compound & space group & case & theory & remark & result \\
\hline
Ge$_{17}$Se$_{72}$S$_{11}$ glass & - & - & ML-r²SCAN with HSE06's shift & a learned potential made the glass; this method failed a lab check & estimated Tauc gap 1.75 eV \\
GdAl$_{23}$Ge$_{6}$O$_{48}$ & Pm & - & ML-DFT (r2SCAN) & - & shear modulus 107 GPa \\
Rh(001) on MoO2(010) (tugarinovite structure) & - & - & ML-r²SCAN+rVV10 & this method failed a lab check & work of separation 2.23 J/m² \\
LaAgTa$_{2}$O$_{7}$ & Cmcm & temperature: 300 & ML-DFT (r2SCAN) & - & mean lattice thermal conductivity with one isotope of each element at 300 K by the Boltzmann equation in r2SCAN 2.46 W/(m K) \\